Approximate values from a learned model for materials that may not exist (not simulated directly).

Within ML-r2SCAN+rVV10 with HSE06 band edges, a selenium-on-cobalt antisite defect in Co₂Si₃Se₃ (space group P1) (remark: further charges may be stable) is found to have a transition level above valence band (+1/0) of 0.81 eV.
An erbium-on-calcium substitution in ZrCa₄Ba₃SeO₈ (space group Immm) was studied in ML-HSE06 (remark: further charges may be stable; 4f levels left out), where its transition level above valence band (+1/0) equals 3.68 eV.